Calculated results with some random noise added

Q: What does approximate HSE06 give for a nearest-neighbor Al_La–Sr_La pair in hexagonal lanthana?
A: The binding energy (positive if they attract) (Fermi level at the conduction band's bottom) is -0.73 eV.

Q: What does approximate r2SCAN give for Li diffusing interstitially in ordered crystalline IGZO (q = +1)?
A: The migration barrier (along [0 1 0]) is 0.4 eV.

Q: What does approximate HSE06 give for C on Al's site next to Hf on Al's site in α-Al2O3 in R-3c (remark: C_Al–Hf_Al(0) has rearranged away from the named sites)?
A: The binding energy (positive if they attract) (C_Al(-1) + Hf_Al(+1) → C_Al–Hf_Al(0)) is 2.62 eV.

Q: What does approximate HSE06 give for a nearest-neighbor Ge_Y–H_i pair in cubic yttria in #206?
A: The binding energy (positive if they attract) (Ge_Y(+1) + H_i(+1) → Ge_Y–H_i(+2)) is 0.34 eV.

Task: estimate the approximate HSE06 result for a nearest-neighbor B_N–N_B pair in hexagonal boron nitride.
Answer: binding energy (positive if they attract) (B_N(0) + N_B(+1) → B_N–N_B(+1)) 5.02 eV

Task: estimate the approximate HSE06 result for a nearest-neighbor C_O–F_O pair in monoclinic ordered Hf0.5Zr0.5O2 in #7 (ordered arrangement of the alloy atoms).
Answer: binding energy (positive if they attract) (C_O(0) + F_O(+1) → C_O–F_O(+1)) 0.24 eV

Task: estimate the approximate HSE06 result for a nearest-neighbor La_Hf–Cu_i pair in m-hafnia.
Answer: binding energy (positive if they attract) (Fermi level at mid-gap) 0.63 eV

Q: What does approximate HSE06 give for a nearest-neighbor B_Si–F_O pair in orthorhombic Si2N2O (disilicon dinitride oxide) in #36 (remark: the host may rearrange around F_O(0))?
A: The binding energy (positive if they attract) (between neutral defects) is 5.98 eV.

Task: estimate the approximate HSE06 result for Ga on In's site next to Ga on In's site in bixbyite In2O3 in Ia-3.
Answer: binding energy (positive if they attract) (Ga_In(0) + Ga_In(0) → Ga_In–Ga_In(0)) -0.25 eV

Task: estimate the approximate HSE06 result for a nearest-neighbor Va_Ca–F_i pair in fluorite calcium fluoride (remark: the host may rearrange around v_Ca–F_i(+2); the host may rearrange around v_Ca(+1); a lower state of v_Ca(+1) may be missing; the host may rearrange around F_i(+1)).
Answer: binding energy (positive if they attract) (v_Ca(+1) + F_i(+1) → v_Ca–F_i(+2)) 0.23 eV

Task: estimate the approximate HSE06 result for a nearest-neighbor C_Ge–P_Ge pair in alpha-germanium.
Answer: binding energy (positive if they attract) (Fermi level at the conduction band's bottom) 0.22 eV

Task: estimate the approximate HSE06 result for a nearest-neighbor La_Zr–N_O pair in monoclinic zirconium dioxide in #14.
Answer: binding energy (positive if they attract) (Fermi level at the conduction band's bottom) -0.5 eV